Estimates for ideal, clean interfaces

P4/mmm MnPt(001) on I41/a SrZnF4(001) | ML-estimated r2SCAN+rVV10 (remark: this method failed a lab check: work of separation) | interface separation energy: 1.22 J/m²
FeSi(110) [P213] on a B6As(0001) [R-3m] substrate | ML-estimated r2SCAN+rVV10 | interface separation energy: 2.93 J/m²
LiGa(111) [Fd-3m] on a HoTl(110) [Pm-3m] substrate | ML-estimated r2SCAN+rVV10 | interface separation energy: 1.37 J/m²
P63/m Si3N4(0001) on C2/c ZrMo2O8(20-1) | ML-estimated r2SCAN+rVV10 | interface separation energy: 2.84 J/m²
Al3Sc(111)/zircon-type YVO4(100) | ML-estimated r2SCAN+rVV10 (remark: this method failed a lab check: a work of adhesion's change between two substrates) | work of interfacial separation per unit area: 1.1 J/m²
Fe(110)/Ti-terminated 211 MAX-type Ti2GaC(0001) | ML-estimated r2SCAN+rVV10 (remark: this method has passed no lab check, and failed one on pairs that react) | work of interfacial separation per unit area: 4.83 J/m²
Hf5Si3(10-10) [P63/mcm] on an IrO2(100) [P42/mnm] substrate | ML-estimated r2SCAN+rVV10 | interface separation energy: 5.91 J/m²
Im-3m Li(110) on P-6m2 LiPd(0001) | ML-estimated r2SCAN+rVV10 | interface separation energy: 2.54 J/m²
Fd-3m YPt2(111) on I4/mcm Hf2Si(001) | ML-estimated r2SCAN+rVV10 | interface separation energy: 4.38 J/m²
Pd7Se4(010) [P21212] on a Ba2OTe(001) [P4/nmm] substrate | ML-estimated r2SCAN+rVV10 (remark: this method failed a lab check: work of separation) | interface separation energy: 1.01 J/m²
MnAs(10-10) [P63/mmc] on a ScRh3(111) [Pm-3m] substrate | ML-estimated r2SCAN+rVV10 | interface separation energy: 2.78 J/m²
CoGe(001) [C2/m] on an Al(100) [Fm-3m] substrate | ML-estimated r2SCAN+rVV10 | interface separation energy: 3.53 J/m²
ZrN(100) [Fm-3m] on a PrBr3(11-20) [P63/m] substrate | ML-estimated r2SCAN+rVV10 (remark: this method failed a lab check: work of separation) | interface separation energy: 0.58 J/m²
Y3Ge5(010) [Fdd2] on a Ni3N(10-11) [P6322] substrate | ML-estimated r2SCAN+rVV10 | interface separation energy: 3.34 J/m²
Ti2InN(10-10) [P63/mmc] on a TiW(110) [Fd-3m] [bcc (110)] substrate | ML-estimated r2SCAN+rVV10 | interface separation energy: 2.16 J/m²
I4/mmm MoSi2(001) on Pm-3m NbIr3(100) | ML-estimated r2SCAN+rVV10 | interface separation energy: 5.28 J/m²
Al(001)/Ca-terminated orthorhombic perovskite-type CaSnO3(010) | ML-estimated r2SCAN+rVV10 (remark: this method failed a lab check: a work of adhesion's change between two substrates) | work of interfacial separation per unit area: 1.4 J/m²
Rh(100) [Fm-3m] on a MoS2(0001) [P63/mmc] substrate | ML-estimated r2SCAN+rVV10 (remark: this method failed a lab check: work of separation) | interface separation energy: 2.01 J/m²
Sn(110) [I41/amd] on a C(110) [Fd-3m] substrate | ML-estimated r2SCAN+rVV10 (remark: this method failed a lab check: work of separation) | interface separation energy: 3.05 J/m²
NbIr3(110) [Pm-3m] on a Cu3Sn(100) [Pmmn] substrate | ML-estimated r2SCAN+rVV10 | interface separation energy: 3.82 J/m²
CoSn2(101) [I4/mcm] on a ThRh3(100) [Pm-3m] substrate | ML-estimated r2SCAN+rVV10 | interface separation energy: 3.57 J/m²
I41md NbAs(001) on F-43m CdS(110) | ML-estimated r2SCAN+rVV10 (remark: this method failed a lab check: work of separation) | interface separation energy: 2.32 J/m²
P-6m2 ZrTe(11-20) on R-3m Bi4Se3(0001) | ML-estimated r2SCAN+rVV10 | interface separation energy: 1.31 J/m²
NiAs(10-11) [P63/mmc] on an Ag(100) [Fm-3m] substrate | ML-estimated r2SCAN+rVV10 | interface separation energy: 1.98 J/m²
Pm-3m LaSn3(110) on Pm-3m SrTl(100) | ML-estimated r2SCAN+rVV10 | interface separation energy: 1.48 J/m²
ScRh3(100) [Pm-3m] on a RbSmSe2(10-14) [R-3m] substrate | ML-estimated r2SCAN+rVV10 (remark: this method failed a lab check: work of separation) | interface separation energy: 1.68 J/m²
Fd-3m NdMg2(111) on I4/mmm In(001) | ML-estimated r2SCAN+rVV10 | interface separation energy: 1.89 J/m²
P63/mmc Cr2AlC(0001) on Im-3m Ra(110) | ML-estimated r2SCAN+rVV10 | interface separation energy: 1.71 J/m²
YP(100) [Fm-3m] on an InTe(100) [Fm-3m] substrate | ML-estimated r2SCAN+rVV10 | interface separation energy: 0.64 J/m²
WN(10-10) [P-6m2] on an YCu5(0001) [P6/mmm] substrate | ML-estimated r2SCAN+rVV10 | interface separation energy: 2.9 J/m²
LiPd(10-10) [P-6m2] on a Ti2AlN(0001) [P63/mmc] substrate | ML-estimated r2SCAN+rVV10 | interface separation energy: 4.14 J/m²
P21/m HfS3(001) on C2/c GdNbO4(010) | ML-estimated r2SCAN+rVV10 | interface separation energy: 0.25 J/m²